Estimated by a model fitted to DFT

{"compound": "monoclinic HfO2", "space_group": "P21/c", "system": "Te on O's site next to Ti on Hf's site", "method": "ML-estimated DFT-HSE06", "remark": "shallow levels aren't counted", "transition level above valence band (+4/+2) [eV]": 1.47}
{"compound": "cubic gallium phosphide", "space_group": "F-43m, No. 216", "system": "interstitial platinum (Pt(i)) diffusion, zinc-blende, q=+1", "method": "estimated DFT-r2SCAN", "migration barrier [eV]": 0.57}
{"compound": "alpha-SnO", "space_group": "P4/nmm", "system": "F on O's site next to La on Sn's site", "method": "surrogate DFT-HSE06", "remark": "shallow levels aren't counted", "transition level below conduction band (+2/0) [eV]": 0.48}
{"compound": "4H-SiC", "space_group": "P63mc", "system": "In on Si's site next to Mg on C's site", "method": "estimated DFT-HSE06", "remark": "shallow levels aren't counted", "transition level below conduction band (-2/-3) [eV]": 0.15}